Rough figures, taken from calculations and perturbed at random.

For nitrogen occupying Ge or Si lattice sites at the interface of Si0.75Ge0.25 on (001)-oriented silicon (at a coverage of 1.69 × 10¹⁴ atoms cm⁻²) (remark: another sort of site lies lower; the alloy is an ordered stand-in; a nearly equal site gives another shift), we find the approximate DFT-r2SCAN energy relative to the main interface site (in place of Si, in the second atomic layer of Si) to be about 0.08 eV.
For interfacial S occupying As or P lattice sites in the In0.5Ga0.5As/InP(001) heterostructure (at a coverage of 1.43 × 10¹⁴ atoms cm⁻²), the approximate DFT-HSE06 energy relative to the main interface site (in place of P, in the interior of InP) is about 0.1 eV.
We consider Al substituting for Ge or Si at the interface between Si0.5Ge0.5 and the Ge(001) substrate (at a coverage of 1.55 × 10¹⁴ atoms cm⁻²) (remark: the alloy is an ordered stand-in), for which the approximate DFT-r2SCAN energy relative to the main interface site (in place of Ge, in the interior of Si0.5Ge0.5) is 0.25 eV.
The table lists the approximate DFT-r2SCAN energy relative to the main interface site (as an interstitial, in the interior of Si0.75Ge0.25) for interstitial O at the Si/Si0.75Ge0.25(001) interface (at a coverage of 1.66 × 10¹⁴ atoms cm⁻²) (remark: the alloy is an ordered stand-in; a nearly equal site gives another shift) as 0.0 eV.
Going by approximate DFT-HSE06, the energy relative to the main interface site (in place of Ga, in the second atomic layer of In0.25Ga0.75N) for Fe in place of Ga or In at the interface of In0.25Ga0.75N on GaN(0001) (2.85×10¹⁴ per cm²) (remark: a nearly equal site gives another shift) should be about 0.0 eV.
The approximate DFT-r2SCAN energy relative to the main interface site (in place of Si, in the interior of Si) for lead occupying Ge or Si lattice sites at the interface of Si0.75Ge0.25 on (110)-oriented silicon (at a coverage of 1.19 × 10¹⁴ atoms cm⁻²) (remark: the alloy is an ordered stand-in) is 0.1 eV.
Checked the approximate DFT-r2SCAN energy relative to the main interface site (in place of Si, in the first atomic layer of Si) for the Ge/Si(110) heterostructure with an interfacial Ge or Si atom replaced by Sb (at a coverage of 1.59 × 10¹⁴ atoms cm⁻²) and got about 0.04 eV.
Our approximate DFT-HSE06 estimate of the energy relative to the main interface site (in place of As, in the interior of In0.5Al0.5As) for C in place of As at the interface of In0.5Al0.5As on In0.5Ga0.5As(001) (1.44×10¹⁴ per cm²) is about 0.01 eV.
Going by approximate DFT-r2SCAN, the energy relative to the main interface site (in place of As, in the interior of In0.5Ga0.5As) for N in place of As or P at the interface of In0.5Ga0.5As on InP(001) (1.43×10¹⁴ per cm²) should be about 0.12 eV.
In approximate DFT-r2SCAN, the energy relative to the main interface site (in place of Si, in the second atomic layer of Si) associated with the Ge/Si(111) heterostructure with an interfacial Ge or Si atom replaced by N (at a coverage of 1.95 × 10¹⁴ atoms cm⁻²) (remark: another sort of site lies lower) is 0.0 eV.
The table lists the approximate DFT-HSE06 energy relative to the main interface site (in place of Ga, in the fourth atomic layer of GaAs) for interfacial Be occupying Ga or In lattice sites in the In0.5Ga0.5P/GaAs(001) heterostructure (at a coverage of 1.56 × 10¹⁴ atoms cm⁻²) as 0.0 eV.
Within approximate DFT-r2SCAN, the energy relative to the main interface site (in place of P, in the first atomic layer of In0.5Ga0.5P) for S incorporated on the P sublattice at the In0.5Al0.5P-on-In0.5Ga0.5P(001) interface (at a coverage of 1.55 × 10¹⁴ atoms cm⁻²) comes to about 0.0 eV.
Estimated energy relative to the main interface site (in place of Si, in the second atomic layer of Si) for Ge_Si at the GaP/Si(001) heterointerface (at a coverage of 1.69 × 10¹⁴ atoms cm⁻²) (approximate DFT-HSE06): 0.0 eV.
Estimated energy relative to the main interface site (in place of Ge, in the first atomic layer of Si0.25Ge0.75) for the Ge/Si0.25Ge0.75(001) heterojunction with an interfacial Ge or Si atom replaced by Pb (at a coverage of 1.59 × 10¹⁴ atoms cm⁻²) (remark: the alloy is an ordered stand-in) (approximate DFT-r2SCAN): 0.03 eV.
